Estimated by a model fitted to DFT

{"compound": "HfIr3(110)/RbLuSe2(11-20) interface", "method": "ML-r2SCAN+rVV10", "remark": "this method failed a lab check: work of separation", "separation work [J/m²]": 1.64}
{"compound": "Zr3Ge(100)/MnAs(10-10) interface", "method": "ML-r2SCAN+rVV10", "separation work [J/m²]": 2.9}
{"compound": "ScAl3(110)/Pb2OClF(001) interface", "method": "ML-r2SCAN+rVV10", "remark": "this method failed a lab check: work of separation", "separation work [J/m²]": 1.28}
{"compound": "ZrC(100)/Ti9Se2(010) interface", "method": "ML-r2SCAN+rVV10", "separation work [J/m²]": 2.62}
{"compound": "Ce(111) on GeO2(0001) (quartz structure)", "method": "ML-r2SCAN+rVV10", "remark": "this method failed a lab check: a work of adhesion's change between two substrates", "ideal work of separation (W_sep) [J/m²]": 0.82}
{"compound": "YPt3(110)/Ba4Sb2O(001) interface", "method": "ML-r2SCAN+rVV10", "remark": "this method failed a lab check: work of separation", "separation work [J/m²]": 2}
{"compound": "Rh(111) on CaZrO3(001) (orthorhombic perovskite type)", "method": "ML-r2SCAN+rVV10", "remark": "this method failed a lab check: a work of adhesion's change between two substrates", "ideal work of separation (W_sep) [J/m²]": 1.58}
{"compound": "InP(110)/Ca3SnO(110) interface", "method": "ML-r2SCAN+rVV10", "separation work [J/m²]": 1.02}
{"compound": "Fm-3m HfC(100) on Pm-3m YbPd(110)", "method": "ML-r2SCAN+rVV10", "separation work [J/m²]": 1.98}
{"compound": "MgPd(100)/CuBS2(101) interface", "method": "ML-r2SCAN+rVV10", "remark": "this method failed a lab check: work of separation", "separation work [J/m²]": 1.78}
{"compound": "SrAs(10-10)/Ag2SeO4(011) interface", "method": "ML-r2SCAN+rVV10", "separation work [J/m²]": 1.73}
{"compound": "ZrW2(110)/Pd4Se(100) interface", "method": "ML-r2SCAN+rVV10", "separation work [J/m²]": 5.25}
{"compound": "MgSe2(110)/Mg2Sn(110) interface", "method": "ML-r2SCAN+rVV10", "separation work [J/m²]": 1.57}
{"compound": "BeSe(110)/Zn3Mo2O9(001) interface", "method": "ML-r2SCAN+rVV10", "separation work [J/m²]": 0.7}
{"compound": "InGaN2(100) [wurtzite (11-20)]/cubic CuI(110) interface", "method": "ML-r2SCAN+rVV10", "separation work [J/m²]": 0.82}
{"compound": "Ta6S(001)/NiSi3P4(102) interface", "method": "ML-r2SCAN+rVV10", "remark": "this method failed a lab check: work of separation", "separation work [J/m²]": 4.39}
{"compound": "WC(10-10)/trigonal GeO2(10-10) interface", "method": "ML-r2SCAN+rVV10", "remark": "this method failed a lab check: work of separation", "separation work [J/m²]": 2.22}
{"compound": "NiSi2(110)/Ba3SiO5(112) interface", "method": "ML-r2SCAN+rVV10", "remark": "this method failed a lab check: work of separation", "separation work [J/m²]": 0.46}
{"compound": "TbMg(111)/Ti2GaC(0001) interface", "method": "ML-r2SCAN+rVV10", "separation work [J/m²]": 2.9}
{"compound": "IrO2(100)/TmAu(110) interface", "method": "ML-r2SCAN+rVV10", "separation work [J/m²]": 4.14}
{"compound": "TiN(001) on OsB2(210) (ruthenium diboride structure)", "method": "ML-r2SCAN+rVV10", "remark": "this method has passed no lab check, and failed one on pairs that react", "ideal work of separation (W_sep) [J/m²]": 1.72}
{"compound": "Ti2O(01-11)/AuSn(0001) interface", "method": "ML-r2SCAN+rVV10", "separation work [J/m²]": 2.66}
{"compound": "MgSe2(100)/cubic C(100) interface", "method": "ML-r2SCAN+rVV10", "separation work [J/m²]": 2.03}
{"compound": "NiAl(110)/PrMg(100) interface", "method": "ML-r2SCAN+rVV10", "separation work [J/m²]": 2.36}